| Crystal | Method | Remark | Result |
|---|---|---|---|
| 1L WSe2 with a LaO1.29N0.14 overlayer | ML-r2SCAN with hybrid band edges | a learned potential made the glass; this method failed a lab check | electron barrier from WSe2 into La1O1.29N0.14 2.6 eV |
| amorphous Zr1O0.8N0.8 on GaN | ML-r2SCAN with hybrid band edges | a learned potential made the glass; this method failed a lab check | electron barrier from GaN into Zr1O0.8N0.8 0.3 eV |
| GaP with a Nb0.9Hf0.1O2.45 overlayer | ML-r2SCAN with hybrid band edges | a learned potential made the glass; this method failed a lab check | electron barrier from GaP into Nb0.9Hf0.1O2.45 0.1 eV |
| amorphous Nd0.9Mg0.1O1.45 on Ge | ML-r2SCAN with hybrid band edges, after melting in r2SCAN | this method failed a lab check; 4f levels left out | electron barrier from Ge into Nd0.9Mg0.1O1.45 2.5 eV |
| 4H-SiC with a La0.7B0.3O1.09N0.27 overlayer | ML-r2SCAN with hybrid band edges | a learned potential made the glass; this method failed a lab check | electron barrier from 4H-SiC into La0.7B0.3O1.09N0.27 0.4 eV |
| amorphous Zr0.6Al0.4O1.54N0.17 on monolayer MoS2 | ML-r2SCAN with hybrid band edges | a learned potential made the glass; this method failed a lab check | electron barrier from MoS2 into Zr0.6Al0.4O1.54N0.17 1.9 eV |
| AlGaAs2 with a Zr0.6Al0.4O1.8 overlayer | ML-r2SCAN with hybrid band edges | a learned potential made the glass; this method failed a lab check | electron barrier from AlGaAs2 into Zr0.6Al0.4O1.8 1.1 eV |
| 4H-SiC with an Al2Zn2O5 overlayer | ML-r2SCAN with hybrid band edges | a learned potential made the glass; this method failed a lab check | electron barrier from 4H-SiC into Al2Zn2O5 -0.5 eV |